ML-DFT (r2SCAN) predicts that the Au2Ni (010) surface (Immm, No. 71) has a work function of 5.04 eV. ML-r²SCAN with HSE06 band edges gives Al on Sn's site in Ag2ZnSnSeS3 (P1) (in the growth that favours it most) (remark: further charges may be stable) a formation energy with Fermi level in mid gap of 0.42 eV. ML-r²SCAN+rVV10 predicts that Rb3ScI6 (R3) has a hole mass of 5.2 m_e. ML-HSE06 + spin-orbit coupling gives the interface of In0.5Ga0.5As0.1875P0.8125 with Zn0.5Cd0.5Se0.6875Te0.3125 grown on GaSb(001) (remark: this method failed a lab check) an electron barrier from the first layer into the second of 0.20 eV. ML-r²SCAN+rVV10 gives MgCa2Cl6 (C2/m, No. 12) a mean electron mass of 0.82 m_e. an ML model of the study of adsorption in HSE06 (starting from r²SCAN's structures) predicts that the In6HoGe4 (11-20) surface (P-6m2, No. 187) has an adsorption energy of O by HSE06 of -0.66 eV. ML-hybrid DFT (HSE06) predicts that Nb2IrSr2TlO9 (P-3m1, No. 164) has a predicted band gap of 2.12 eV. ML-DFT (r2SCAN) predicts that InSbTi2O8 (C2/m, No. 12) has a hole mass of 1.80 m_e.